Estimates for ideal, clean interfaces

## L12 VIr<sub>3</sub>(100)/cubic Si(100) interface
surrogate r²SCAN+rVV10 results
remark: this method failed a lab check: work of separation
interface separation energy: 5.9 J/m²

## cubic SrZrO<sub>3</sub>(110)/antiperovskite Sr<sub>3</sub>BiN(110) interface
surrogate r²SCAN+rVV10 results
interface separation energy: 0.6 J/m²

## rhombohedral Sb(01-15)/rhombohedral Bi<sub>2</sub>Te<sub>2</sub>Se(0001) interface
surrogate r²SCAN+rVV10 results
remark: this method failed a lab check: work of separation
interface separation energy: 0.2 J/m²

## tetragonal TaP(001)/cubic C(110) interface
surrogate r²SCAN+rVV10 results
remark: this method failed a lab check: work of separation
interface separation energy: 6 J/m²

## cubic LaZn(110)/trigonal Ta<sub>2</sub>C(01-11) interface
surrogate r²SCAN+rVV10 results
interface separation energy: 2.6 J/m²

## orthorhombic SrNbO<sub>3</sub>(100)/tetragonal CoPt(100) interface
surrogate r²SCAN+rVV10 results
interface separation energy: 2.9 J/m²

## fcc Pd(100)/α2-Ti<sub>3</sub>Al(20-21) interface
surrogate r²SCAN+rVV10 results
interface separation energy: 5.7 J/m²

## hexagonal Sc<sub>5</sub>Ge<sub>3</sub>(0001)/tetragonal Co<sub>2</sub>B(101) interface
surrogate r²SCAN+rVV10 results
interface separation energy: 3.4 J/m²

## cubic Ni<sub>3</sub>Ge(110)/β-Mo<sub>2</sub>N(001) interface
surrogate r²SCAN+rVV10 results
interface separation energy: 3.9 J/m²

## A15 Nb<sub>3</sub>Au(100)/orthorhombic ZnSiN<sub>2</sub>(010) interface
surrogate r²SCAN+rVV10 results
remark: this method failed a lab check: work of separation
interface separation energy: 3.4 J/m²

## hexagonal Tc(10-10)/rhombohedral ZnSnF<sub>6</sub>(11-20) interface
surrogate r²SCAN+rVV10 results
remark: this method failed a lab check: work of separation
interface separation energy: 1.1 J/m²

## tetragonal NbPd<sub>3</sub>(001)/orthorhombic Cu<sub>3</sub>Sn(001) interface
surrogate r²SCAN+rVV10 results
interface separation energy: 3.3 J/m²

## MgF<sub>2</sub>(110) (rutile structure) covered by Li(110)
surrogate r²SCAN+rVV10 results
remark: this method failed a lab check: a work of adhesion's change between two substrates
work of interfacial separation per unit area: 0.8 J/m²

## tetragonal PrSF(001)/hexagonal WSe<sub>2</sub>(0001) interface
surrogate r²SCAN+rVV10 results
interface separation energy: 0.3 J/m²

## β-PbF<sub>2</sub>(110)/tetragonal CdSnAs<sub>2</sub>(100) interface
surrogate r²SCAN+rVV10 results
interface separation energy: 0.2 J/m²

## orthorhombic Hf<sub>3</sub>AlN(001)/hexagonal PtSn(10-10) interface
surrogate r²SCAN+rVV10 results
interface separation energy: 2.8 J/m²

## cubic RuAl(110)/hexagonal MgTe(10-10) interface
surrogate r²SCAN+rVV10 results
remark: this method failed a lab check: work of separation
interface separation energy: 1.2 J/m²

## antiperovskite Sr<sub>3</sub>BiN(110)/cubic Dy<sub>2</sub>O<sub>3</sub>(110) interface
surrogate r²SCAN+rVV10 results
interface separation energy: 1.1 J/m²

## Pm-3m LiTl(110) on Pm-3m VIr3(110)
surrogate r²SCAN+rVV10 results
interface separation energy: 3.2 J/m²

## cubic TiN(100)/orthorhombic Ag<sub>2</sub>SeO<sub>4</sub>(001) interface
surrogate r²SCAN+rVV10 results
remark: this method failed a lab check: work of separation
interface separation energy: 1.5 J/m²

## tetragonal TaAs(103)/hexagonal YCu<sub>5</sub>(10-10) interface
surrogate r²SCAN+rVV10 results
interface separation energy: 2.4 J/m²

## Ti-ended CaTiO<sub>3</sub>(010) (orthorhombic perovskite structure) covered by CuZn(110)
surrogate r²SCAN+rVV10 results
remark: this method failed a lab check: a work of adhesion's change between two substrates
work of interfacial separation per unit area: 0.9 J/m²

## TiO<sub>2</sub>(100) (P4<sub>2</sub>/mnm)/tetragonal LuPO<sub>4</sub>(100) interface
surrogate r²SCAN+rVV10 results
interface separation energy: 0.5 J/m²

## TaN(10-11) (P-62m)/bcc Nb(100) interface
surrogate r²SCAN+rVV10 results
interface separation energy: 3.7 J/m²